Estimated by a model fitted to DFT

ML-estimated HSE06 gives F at a S site paired with Te on the S site in bulk 2H-MoS2 a binding energy in the neutral charge state of 0.25 eV. estimated HSE06 gives the Lu_Ga-N_i pair in α-GaN a stabilization energy of the pair in Lu_Ga(0) + N_i(+3) → Lu_Ga–N_i(+3) of 0.21 eV. estimated HSE06 gives a nearest-neighbor pair of a Zr_W substitution and iron replacing a tungsten atom in bulk 2H-WS2 a pair binding energy for a Fermi level at mid-gap of 0.02 eV. estimated HSE06 gives Sc on Zr's site next to Zn on Zr's site in zircon (ZrSiO4) a binding energy when E_F lies at the valence band's top of 0.34 eV.